Neural-network predictions for materials that may not exist

Q: What does ML-r2SCAN+rVV10 with HSE06 band edges give for an As antisite on the Tl site (As_{Tl}) in Tl2Ba3As4 [C2/c] (Δμ at the growth limit of lowest defect ΔHf) (remark: further charges may be stable)?
A: The formation energy with Fermi level at valence band top (charge +1) is 0.67 eV.

Q: What does ML-r2SCAN+rVV10 with HSE06 band edges give for a Tm-on-Cd substitution (Tm_{Cd}) in ordered CdGe0.5Si0.5As2 [I-4] (Δμ at the growth limit of lowest defect ΔHf) (remark: further charges may be stable)?
A: The formation energy with Fermi level at valence band top (charge +1) is 1.23 eV.

Task: estimate the ML-r2SCAN+rVV10 with HSE06 band edges result for a Br-on-S substitution (Br_{S}) in TlGeS2 [Pnma] (Δμ at the growth limit of lowest defect ΔHf) (remark: further charges may be stable).
Answer: formation energy with Fermi level at valence band top (charge +1) -0.42 eV

Task: estimate the ML-r2SCAN with HSE06 band edges result for a Zn antisite on the Ti site (Zn_{Ti}) in Zn4Cu2Ti9O14 [C2/m] (Δμ at the growth limit of lowest defect ΔHf) (remark: further charges may be stable).
Answer: formation energy with Fermi level at valence band top (charge +1) 1.32 eV

Task: estimate the ML-r2SCAN with HSE06 band edges result for interstitial H in Be5Te3Se2 [I-4m2] (in the growth that favours it most) (remark: further charges may be stable).
Answer: formation energy with Fermi level at valence band top (charge +1) 1.45 eV

Task: estimate the ML-r2SCAN with HSE06 band edges result for interstitial H (H_{i}) in Ag2SiSe3 [P21/c] (Δμ at the growth limit of lowest defect ΔHf) (remark: further charges may be stable).
Answer: formation energy with Fermi level at valence band top (charge +1) 0.55 eV

Task: estimate the ML-r2SCAN with HSE06 band edges result for a W-on-Zn substitution (W_{Zn}) in ZnSrPF [P4/nmm] (Δμ at the growth limit of lowest defect ΔHf) (remark: further charges may be stable).
Answer: formation energy with Fermi level at valence band top (charge +1) 1.77 eV

Q: What does ML-r2SCAN with HSE06 band edges give for a Ti-site vacancy (V_{Ti}) in WTiLi6S8 [F-43m] (Δμ at the growth limit of lowest defect ΔHf) (remark: further charges may be stable)?
A: The formation energy with Fermi level at valence band top (charge +1) is 1.82 eV.

Q: What does ML-r2SCAN with HSE06 band edges give for interstitial H (H_{i}) in alpha-strontium aluminate (Δμ at the growth limit of lowest defect ΔHf) (remark: further charges may be stable)?
A: The formation energy with Fermi level at valence band top (charge +1) is -1.91 eV.

Task: estimate the ML-r2SCAN with HSE06 band edges result for a N-on-O substitution (N_{O}) in lithium orthoborate (Li3BO3) [P21/c] (Δμ at the growth limit of lowest defect ΔHf) (remark: further charges may be stable).
Answer: formation energy with Fermi level at valence band top (charge +1) 1.39 eV

Q: What does ML-r2SCAN+rVV10 with HSE06 band edges give for a Br antisite on the Se site (Br_{Se}) in AlSeBr [Pnnm] (Δμ at the growth limit of lowest defect ΔHf) (remark: further charges may be stable)?
A: The formation energy with Fermi level at valence band top (charge +1) is -1.12 eV.

Task: estimate the ML-r2SCAN+rVV10 with HSE06 band edges result for a Co-on-Zn substitution (Co_{Zn}) in ordered Cd0.25Zn0.75Te [P-43m] (Δμ at the growth limit of lowest defect ΔHf) (remark: further charges may be stable).
Answer: formation energy with Fermi level at valence band top (charge +1) 0.66 eV

Task: estimate the ML-r2SCAN with HSE06 band edges result for a Se-on-Zn substitution (Se_{Zn}) in InZn3AgTe5 [P1] (Δμ at the growth limit of lowest defect ΔHf) (remark: further charges may be stable).
Answer: formation energy with Fermi level at valence band top (charge +1) 1.67 eV

Task: estimate the ML-r2SCAN with HSE06 band edges result for interstitial H in PtSiSb [Pbca] (in the growth that favours it most) (remark: further charges may be stable).
Answer: formation energy with Fermi level at valence band top (charge +1) 1.56 eV

Q: What does ML-r2SCAN+rVV10 with HSE06 band edges give for a Te-on-P substitution (Te_{P}) in MgBa2P2 [Cmc21] (Δμ at the growth limit of lowest defect ΔHf) (remark: further charges may be stable)?
A: The formation energy with Fermi level at valence band top (charge +1) is -0.42 eV.

Task: estimate the ML-r2SCAN with HSE06 band edges result for P on Si's site in BaSi4O9 [P321] (in the growth that favours it most) (remark: further charges may be stable).
Answer: formation energy with Fermi level at valence band top (charge +1) -2.61 eV

Task: estimate the ML-r2SCAN+rVV10 with HSE06 band edges result for a Sb-on-Sn substitution (Sb_{Sn}) in SnCdK2S4 [I-42m] (Δμ at the growth limit of lowest defect ΔHf) (remark: further charges may be stable).
Answer: formation energy with Fermi level at valence band top (charge +1) -1.14 eV

Task: estimate the ML-r2SCAN with HSE06 band edges result for a Sb-on-Si substitution (Sb_{Si}) in Al2Si2O7 [C2/c] (Δμ at the growth limit of lowest defect ΔHf) (remark: further charges may be stable).
Answer: formation energy with Fermi level at valence band top (charge +1) -1.58 eV

Task: estimate the ML-r2SCAN with HSE06 band edges result for N on O's site in Ca2Bi2O2Te3 [C2/m] (in the growth that favours it most) (remark: further charges may be stable).
Answer: formation energy with Fermi level at valence band top (charge +1) 3.80 eV

Task: estimate the ML-r2SCAN+rVV10 with HSE06 band edges result for a Te-site vacancy (V_{Te}) in Bi2TeSe2 [R-3m] (Δμ at the growth limit of lowest defect ΔHf) (remark: further charges may be stable).
Answer: formation energy with Fermi level at valence band top (charge +1) 0.78 eV

Q: What does ML-r2SCAN with HSE06 band edges give for Pr on Zn's site in Cu2ZnGeSe4 [I-42m] (in the growth that favours it most) (remark: further charges may be stable)?
A: The formation energy with Fermi level at valence band top (charge +1) is 1.39 eV.

Task: estimate the ML-r2SCAN+rVV10 with HSE06 band edges result for F on S's site in AgGaSSe [Cc] (in the growth that favours it most) (remark: further charges may be stable).
Answer: formation energy with Fermi level at valence band top (charge +1) 0.36 eV

Q: What does ML-r2SCAN+rVV10 with HSE06 band edges give for interstitial H (H_{i}) in ordered AgGaTe0.5Se1.5 [C2] (Δμ at the growth limit of lowest defect ΔHf) (remark: further charges may be stable)?
A: The formation energy with Fermi level at valence band top (charge +1) is 0.90 eV.

Task: estimate the ML-r2SCAN with HSE06 band edges result for interstitial H (H_{i}) in ZnCa5O6 [C2/m] (Δμ at the growth limit of lowest defect ΔHf) (remark: further charges may be stable).
Answer: formation energy with Fermi level at valence band top (charge +1) -1.72 eV